Output of a DFT surrogate for possibly hypothetical materials (not first-principles results):

| Formula | Space group | System | Theory | Remark | Acceptor level (0/1-) above E$_{v}$ [eV] |
|---|---|---|---|---|---|
| CsScSe2 | P-3m1 | W on Se's site | ML-DFT-HSE06 | further charges may be stable | 1.53 |
| SnBeAg$_{2}$Se$_{4}$ | I$\bar{4}$, tetragonal | substitutional N on the Se site (NSe) | ML-r2SCAN+rVV10 with HSE06 band edges | further charges may be stable | 0.17 |
| UCoRbS3 | Cmcm | S-on-U antisite defect | ML-DFT-HSE06 | further charges may be stable | 0.77 |
| AgYF4 | P1 | Ag-site Dy | ML-DD-RSH-CAM | further charges may be stable; 4f levels left out | 6.08 |
| NiRaO$_{2}$ | Cmcm, orthorhombic | substitutional N on the O site (NO) | ML-r2SCAN with HSE06 band edges | further charges may be stable | 1.50 |
| CuP$_{2}$Se | Pbca, orthorhombic | substitutional Br on the Se site (BrSe) | ML-r2SCAN+rVV10 with HSE06 band edges | further charges may be stable | 0.78 |
| Ga3Be2BO8 | R3 | Ga-site Tm | ML-r2SCAN with HSE06 band edges | further charges may be stable; 4f levels left out | 5.71 |
| Rb$_{2}$Te$_{3}$ | Pnma, orthorhombic | substitutional F on the Te site (FTe) | ML-DD-RSH-CAM | further charges may be stable | 0.75 |
| YMg2CuSnP4 | P3m1 | Mg vacancy | ML-r2SCAN+rVV10 with HSE06 band edges | further charges may be stable | 0.03 |
| CuCeS$_{2}$ | C2/m, monoclinic | interstitial S (S$_{\mathrm{i}}$) | ML-r2SCAN with HSE06 band edges | further charges may be stable | 1.24 |
| CoTb4O7 | Pmn2_1 | Tb-on-Co antisite defect | ML-r2SCAN with HSE06 band edges | further charges may be stable; 4f levels left out | 3.46 |
| In$_{2}$Ca$_{7}$Sr$_{7}$Te$_{14}$Se$_{3}$ | P$\bar{1}$, triclinic | substitutional Sb on the Te site (SbTe) | ML-r2SCAN+rVV10 with HSE06 band edges | further charges may be stable | 0.72 |
| ScY$_{5}$N$_{6}$ | C2/m, monoclinic | substitutional Co on the Sc site (CoSc) | ML-DFT-HSE06 | further charges may be stable | 0.26 |
| GeO2 | P42/mnm | H on O's site | ML-DFT-HSE06 | further charges may be stable | 3.74 |
| AlF$_{3}$ | R$\bar{3}$c, rhombohedral | substitutional Be on the Al site (BeAl) | ML-r2SCAN with HSE06 band edges | further charges may be stable | 3.69 |
| W$_{2}$Sr$_{3}$O$_{9}$ | R$\bar{3}$c, rhombohedral | substitutional Li on the Sr site (LiSr) | ML-DFT-HSE06 | further charges may be stable | 0.91 |